Surrogate-model predictions for known or invented materials

When rhombohedral Pr2Mg6Cd3In2Sb10 [R-3] is calculated with ML-r²SCAN+rVV10, the formation energy per atom including spin-orbit coupling is -0.5 eV atom⁻¹.

We ran ML-r2SCAN meta-GGA on orthorhombic Mg3AlFe7Ir28Ru7 [Pmmm] and found that its formation energy per atom including spin-orbit coupling is -0.2 eV atom⁻¹.

When orthorhombic In3Sb [Pmmm] is calculated with ML-r²SCAN+rVV10, the formation energy per atom including spin-orbit coupling is 0.0 eV atom⁻¹.

When Cs2PdMoO4 [Amm2] is calculated with ML-r2SCAN meta-GGA, the formation energy per atom including spin-orbit coupling is -1.7 eV atom⁻¹.

We ran ML-r2SCAN meta-GGA on orthorhombic Sc3IrAg [Cmcm] and found that its formation energy per atom including spin-orbit coupling is -0.6 eV atom⁻¹.

We ran ML-r2SCAN meta-GGA on triclinic BaSr4Lu2Cr4HgO15 [P-1] and found that its formation energy per atom including spin-orbit coupling is -2.8 eV atom⁻¹.

When monoclinic Cu3Bi4 [C2/m] is calculated with ML-r2SCAN meta-GGA, the formation energy per atom including spin-orbit coupling is 0.2 eV atom⁻¹.

When rhombohedral Y8AuBi4S3 [R-3m] is calculated with ML-r2SCAN meta-GGA, the formation energy per atom including spin-orbit coupling is -1.4 eV atom⁻¹.

We ran ML-r2SCAN meta-GGA on orthorhombic LiPu6Cu2S12 [Pnnm] and found that its formation energy per atom including spin-orbit coupling is -1.8 eV atom⁻¹.

We ran ML-r2SCAN meta-GGA on monoclinic AgMg3Al2 [C2/m] and found that its formation energy per atom including spin-orbit coupling is 0.0 eV atom⁻¹.

We ran ML-r2SCAN meta-GGA on tetragonal La16Sn6Pb8Au15 [P-4m2] and found that its formation energy per atom including spin-orbit coupling is -0.9 eV atom⁻¹.

We ran ML-r²SCAN+rVV10 on monoclinic ScH6I2 [C2/m] and found that its formation energy per atom including spin-orbit coupling is -0.4 eV atom⁻¹.

We ran ML-r²SCAN+rVV10 on orthorhombic Rb4Au2TiP [Amm2] and found that its formation energy per atom including spin-orbit coupling is -0.4 eV atom⁻¹.

We ran ML-r2SCAN meta-GGA on monoclinic TaPd2Co6 [C2/m] and found that its formation energy per atom including spin-orbit coupling is 0.0 eV atom⁻¹.

We ran ML-r²SCAN+U on monoclinic ordered Zn0.5Hg0.5TeO3 [P2_1/c] and found that its formation energy per atom including spin-orbit coupling is -1.0 eV atom⁻¹.

We ran ML-r2SCAN meta-GGA on trigonal Y6Sn22Pd5Pt [P-3m1] and found that its formation energy per atom including spin-orbit coupling is -0.5 eV atom⁻¹.

When orthorhombic Zn2Re7Br10Cl22 [Pbca] is calculated with ML-r²SCAN+rVV10, the formation energy per atom including spin-orbit coupling is -0.9 eV atom⁻¹.

We ran ML-r²SCAN+rVV10 on trigonal CrSeS [P3m1] and found that its formation energy per atom including spin-orbit coupling is -0.7 eV atom⁻¹.

We ran ML-r2SCAN meta-GGA on HfTi2C3 [P-3m1] and found that its formation energy per atom including spin-orbit coupling is -1.0 eV atom⁻¹.

When tetragonal Ba2Au3InGa4 [P-4m2] is calculated with ML-r2SCAN meta-GGA, the formation energy per atom including spin-orbit coupling is -0.6 eV atom⁻¹.

We ran ML-r2SCAN meta-GGA on orthorhombic Ti12Ga2SbAs3C6 [Fmmm] and found that its formation energy per atom including spin-orbit coupling is -0.9 eV atom⁻¹.

We ran ML-r²SCAN+rVV10 on Sr2Bi3 [Pnna] and found that its formation energy per atom including spin-orbit coupling is -0.8 eV atom⁻¹.

We ran ML-r²SCAN+rVV10 on NiSb20As7Pd43 [P4/mmm] and found that its formation energy per atom including spin-orbit coupling is -0.3 eV atom⁻¹.

We ran ML-r2SCAN meta-GGA on monoclinic MgTaZn2Pb4O12 [P2_1/c] and found that its formation energy per atom including spin-orbit coupling is -1.7 eV atom⁻¹.